formula; space group; case; method; remark; result
amorphous Lu1O1.29N0.14 on InP; -; -; ML-r2SCAN with hybrid band edges; "a learned potential made the glass; this method failed a lab check"; electron barrier 2.17 eV
trigonal Ho2O2Se(0001)/trigonal CaMg2As2(10-11) stack; -; -; ML-r2SCAN+rVV10 with HSE06 band edges; 4f levels left out; valence offset (film less substrate) -1.08 eV
IrCo/a-ZrO2 stack; -; -; ML-r2SCAN meta-GGA; "a learned potential made the glass; this method failed a lab check"; effective work function 4.72 eV
CuPt3Sb8; P2/m; -; ML-r2SCAN meta-GGA; -; estimated band gap 0.00 eV
triclinic Ba2GaHP4O14; P1, No. 1; -; ML-r2SCAN meta-GGA; -; shear modulus 34.2 GPa
Mg4Ta2O9; P1; -; ML-HSE06 hybrid DFT; -; electronic permittivity 3.53
amorphous 46.7HfO2–19.8Ta2O5–33.5ZrO2 (mol%); -; -; ML-r2SCAN+rVV10; a learned potential made the glass; density 7.87 g/cm³
α-Cr2O3(01-12) grown on cubic AlAs(110); -; -; ML-r2SCAN+rVV10; this method failed a lab check; work of separation 1.04 J/m²
PdCu on CdSe(000-1); -; -; ML-r2SCAN meta-GGA; -; interface energy 0.61 J/m²
a-Zr0.9Si0.1O1.71N0.19/AlGaAs2 insulator-semiconductor interface; -; -; ML-r2SCAN with hybrid band edges; "a learned potential made the glass; this method failed a lab check"; electron barrier 0.71 eV
Mg2Cd3TeS4; I-4m2; N on S's site, in the growth that favours it most; ML-r2SCAN+rVV10 with HSE06 band edges; further charges may be stable; formation energy with Fermi level in mid gap 2.09 eV
orthorhombic K3Sr3Nd3As8S17; Pnma, No. 62; -; ML-r2SCAN meta-GGA; -; shear modulus 18.8 GPa